Approximate values: calculated results with some random noise added.

Q: What is the approximate PBE0 transition level above valence band (+1/0) for a B-on-Si substitution (B_Si) in α-quartz SiO2? A: 0.69 eV.
If approximate PBE0 is used for the Sr–Ti complex (Sr_Hf–Ti_Hf) in m-HfO2, the resulting transition level above valence band (-2/-3) is 4.05 eV.
Based on approximate PBE0, the transition level above valence band (+1/0) for Ga on Al's site next to a vacancy of N in wurtzite AlN (P63mc) is estimated at 4.22 eV.
For Na on Zn's site next to a vacancy of Zn in zinc-blende ZnS (F-43m) (remark: the host may rearrange around Na_Zn–v_Zn(0); Na_Zn–v_Zn can rearrange into a lower defect), we find the approximate r2SCAN meta-GGA transition level above valence band (0/-1) to be about 0.42 eV.
Checked the approximate HSE06 hybrid DFT transition level above valence band (+2/+1) for Al on Ga's site next to Mn on Ga's site in wurtzite GaN (P63mc) and got about 0.1 eV.
The approximate PBE0 data give the transition level above valence band (+3/+2) for the C–Ge complex (C_O–Ge_Si) in alpha-quartz SiO2 (remark: C_O–Ge_Si(+3) can rearrange into a lower defect; C_O–Ge_Si(+3) has rearranged away from the named sites; C_O–Ge_Si(+3) may not be converged; C_O–Ge_Si(+2) has rearranged away from the named sites; C_O–Ge_Si can rearrange into a lower defect; the host may rearrange around C_O–Ge_Si(+3)) as 0.80 eV.
If approximate HSE06 hybrid DFT is used for the vacancy–H complex (V_O–H_i) in baddeleyite (ZrO2) (remark: the atom fills the vacancy), the resulting transition level above valence band (0/-1) is 4.86 eV.
